Estimated by a model fitted to DFT

surrogate r2SCAN+rVV10 predicts that rhombohedral RbTmS2(0001) with a tetragonal TeO2(110) overlayer has a work of separation of 0.9 J/m². surrogate r2SCAN+rVV10 predicts that trigonal Si3N4(10-10) with a hexagonal Hf5Ge3(10-10) overlayer (remark: this method failed a lab check: work of separation) has a work of separation of 3.9 J/m². surrogate r2SCAN+rVV10 gives fcc Au(110) with a cubic Fe4N(100) overlayer a work of separation of 3.7 J/m². surrogate r2SCAN+rVV10 gives δ-Ni2Si(101) with a tetragonal Mo2B(101) overlayer a work of separation of 4.7 J/m². surrogate r2SCAN+rVV10 predicts that P63/mmc TiSe(10-10) on Pna21 LiB3O5(100) (remark: this method failed a lab check: work of separation) has a work of separation of 0.6 J/m². surrogate r2SCAN+rVV10 predicts that cubic InP(100) with an orthorhombic ZrGe2(010) overlayer (remark: this method failed a lab check: work of separation) has a work of separation of 2.2 J/m². surrogate r2SCAN+rVV10 gives tetragonal MoSi2(110) with a cubic Mo3Ga(111) overlayer a work of separation of 4.2 J/m². surrogate r2SCAN+rVV10 predicts that a Cu(001)/Ti-terminated Ti2AlC(0001) (211 MAX type) stack (remark: this method has passed no lab check, and failed one on pairs that react) has a work of separation of 4.4 J/m². surrogate r2SCAN+rVV10 predicts that Fm-3m SrF2(111) on Fm-3m BaTe(100) has a work of separation of 0.4 J/m². surrogate r2SCAN+rVV10 gives rhombohedral RbNdS2(10-11) with an orthorhombic AgCuS(010) overlayer a work of separation of 0.5 J/m². surrogate r2SCAN+rVV10 gives cubic Cu3Au(100) with a cubic HoTe(100) overlayer a work of separation of 2 J/m². surrogate r2SCAN+rVV10 gives a Co(0001)/TaN-terminated TaN(10−11) (tungsten carbide structure) stack (remark: this method has passed no lab check, and failed one on pairs that react) a work of separation of 3.8 J/m². surrogate r2SCAN+rVV10 predicts that rhombohedral Ba3Nb2O8(0001) with a hexagonal perovskite Ba5Nb4O15(0001) overlayer has a work of separation of 1.5 J/m². surrogate r2SCAN+rVV10 predicts that P4/mmm CuAu(101) on Fm-3m Pt(100) has a work of separation of 3.5 J/m². surrogate r2SCAN+rVV10 gives tetragonal FeGa3(111) with a C15 YNi2(111) overlayer (remark: this method failed a lab check: work of separation) a work of separation of 3.5 J/m². surrogate r2SCAN+rVV10 predicts that SiO2(110) [I-42d] with a β-PbF2(111) overlayer has a work of separation of 1.6 J/m². surrogate r2SCAN+rVV10 gives orthorhombic LiC(112) with a bcc W(111) overlayer (remark: this method failed a lab check: work of separation) a work of separation of 2.2 J/m². surrogate r2SCAN+rVV10 predicts that cubic ZrC(100) with a tetragonal Nb5Se4(100) overlayer has a work of separation of 0.8 J/m². surrogate r2SCAN+rVV10 predicts that hexagonal Si3N4(10-10) with a Mn5Si3-type Y5Si3(10-10) overlayer (remark: this method failed a lab check: work of separation) has a work of separation of 2.9 J/m². surrogate r2SCAN+rVV10 gives a W(110)/V-terminated VB2(0001) (aluminium diboride type) stack (remark: this method has passed no lab check, and failed one on pairs that react) a work of separation of 6.4 J/m². surrogate r2SCAN+rVV10 gives orthorhombic HfSi2(010) with a cubic RuAl(100) overlayer a work of separation of 6.3 J/m². surrogate r2SCAN+rVV10 gives chalcopyrite CaGeN2(110) with a hexagonal Tc(0001) overlayer (remark: this method failed a lab check: work of separation) a work of separation of 2.3 J/m². surrogate r2SCAN+rVV10 gives a Pd(111)/B-terminated Ta2B(001) (CuAl2 type) stack (remark: this method has passed no lab check, and failed one on pairs that react) a work of separation of 4.4 J/m². surrogate r2SCAN+rVV10 predicts that orthorhombic MgGeN2(010) with a tetragonal WO3(001) overlayer has a work of separation of 0.9 J/m². surrogate r2SCAN+rVV10 gives orthorhombic SrZrO3(010) with a rhombohedral RbTmO2(0001) overlayer a work of separation of 0.3 J/m². surrogate r2SCAN+rVV10 predicts that SnSe(100) [Pnma] with a fcc Ag(111) overlayer (remark: this method failed a lab check: work of separation) has a work of separation of 0.9 J/m². surrogate r2SCAN+rVV10 gives Fm-3m LaTe(100) on P6422 TaSi2(10-10) a work of separation of 1.8 J/m². surrogate r2SCAN+rVV10 predicts that Fm-3m NaCl(100) on F-43m ZnS(100) has a work of separation of 0.5 J/m². surrogate r2SCAN+rVV10 gives rhombohedral Bi2Te3(0001) with a hexagonal Hf(0001) overlayer (remark: this method failed a lab check: work of separation) a work of separation of 2.2 J/m². surrogate r2SCAN+rVV10 gives L10 NbIr(110) with a fluorite-type PrH2(111) overlayer a work of separation of 2.7 J/m². surrogate r2SCAN+rVV10 predicts that orthorhombic ZrPtGe(100) with an AlB2-type YSi2(10-10) overlayer has a work of separation of 3.5 J/m². surrogate r2SCAN+rVV10 predicts that hexagonal MoC(10-10) with a tetragonal Pd4Se(001) overlayer has a work of separation of 3.7 J/m².